Surrogate-model predictions

We ran surrogate HSE06 on a defect pair of C incorporated on the O sublattice and Sr incorporated on the Si sublattice (C_O–Sr_Si) in α-quartz SiO2 (space group P3_221) and found that its binding energy (> 0 is attractive) for E_F = E_v + E_g/2 is 2.67 eV.

When Na on In's site next to interstitial F in InGaZnO4 (space group P2/m) (an ordered alloy) is calculated with ML-HSE06, the binding energy (> 0 is attractive) for (Na_In–F_i)′ formed from Na_In′ + F_i^× is 1.36 eV.

When a defect pair of Ta incorporated on the In sublattice and H in an interstitial position (Ta_In–H_i) in bixbyite In2O3 (space group Ia-3) is calculated with ML-predicted HSE06, the binding energy (> 0 is attractive) for (Ta_In–H_i)^••• formed from Ta_In^•• + H_i^• is -0.59 eV.

We ran ML-estimated HSE06 on a defect pair of a substitutional Cd atom and Ni in an interstitial position (Cd_Si–Ni_i) in Si-I and found that its binding energy (> 0 is attractive) for neutral pair from neutral constituents is 0.95 eV.

We ran ML-predicted HSE06 on a defect pair of Sc incorporated on the Si sublattice and a Si antisite on the N site (Sc_Si–Si_N) in β-Si3N4 and found that its binding energy (> 0 is attractive) for neutral pair from neutral constituents is 3.65 eV.

We ran surrogate HSE06 on a defect pair of S incorporated on the As sublattice and Zr incorporated on the Ga sublattice (S_As–Zr_Ga) in ZB GaAs and found that its binding energy (> 0 is attractive) for (S_As–Zr_Ga)^× formed from S_As^• + Zr_Ga^• + 2 e⁻ is 0.33 eV.

We ran ML-HSE06 on a defect pair of Sc incorporated on the Si sublattice and Li in an interstitial position (Sc_Si–Li_i) in Si2N2O (space group Cmc2_1) and found that its binding energy (> 0 is attractive) for (Sc_Si–Li_i)′′ formed from Sc_Si′ + Li_i′ is -0.03 eV.

When a defect pair of P incorporated on the Hf sublattice and an O vacancy defect (P_Hf–Vac_O) in monoclinic HfO2 (space group P2_1/c) is calculated with estimated HSE06, the binding energy (> 0 is attractive) for (P_Hf–Vac_O)^× formed from P_Hf′ + Vac_O^• is 1.46 eV.

We ran ML-estimated HSE06 on a defect pair of Fe incorporated on the B sublattice and Na incorporated on the B sublattice (Fe_B–Na_B) in h-BN and found that its binding energy (> 0 is attractive) for (Fe_B–Na_B)′ formed from Fe_B^× + Na_B′ is 1.37 eV.

When a defect pair of B incorporated on the Ga sublattice and N in an interstitial position (B_Ga–N_i) in β-Ga2O3 (space group C2/m) is calculated with surrogate HSE06, the binding energy (> 0 is attractive) for neutral pair from neutral constituents is 0.84 eV.

When a defect pair of Zr incorporated on the Al sublattice and Cl in an interstitial position (Zr_Al–Cl_i) in w-AlN is calculated with estimated HSE06, the binding energy (> 0 is attractive) for p-type limit, E_F = E_v is -0.12 eV.

We ran surrogate HSE06 on As on Ge's site next to interstitial Mn in diamond-cubic Ge (space group Fd-3m) and found that its binding energy (> 0 is attractive) for (As_Ge–Mn_i)^× formed from As_Ge^• + Mn_i^× + e⁻ is 0.3 eV.

We ran ML-predicted HSE06 on a defect pair of N incorporated on the Ge sublattice and F in an interstitial position (N_Ge–F_i) in zincblende SiGe (ordered alloy) and found that its binding energy (> 0 is attractive) for neutral pair from neutral constituents is 1.73 eV.

We ran surrogate HSE06 on a defect pair of Fe incorporated on the Si sublattice and Mg incorporated on the Si sublattice (Fe_Si–Mg_Si) in 4H-SiC and found that its binding energy (> 0 is attractive) for (Fe_Si–Mg_Si)′ formed from Fe_Si^× + Mg_Si′ is 0.64 eV.

We ran ML-predicted HSE06 on a defect pair of Si incorporated on the Zr sublattice and Co in an interstitial position (Si_Zr–Co_i) in m-ZrO2 and found that its binding energy (> 0 is attractive) for (Si_Zr–Co_i)^•••• formed from Si_Zr^• + Co_i^••• is 0.52 eV.

When Al on O's site next to F on O's site in θ-Al2O3 (space group C2/m) is calculated with estimated HSE06, the binding energy (> 0 is attractive) for (Al_O–F_O)^•• formed from Al_O^• + F_O^• is -0.04 eV.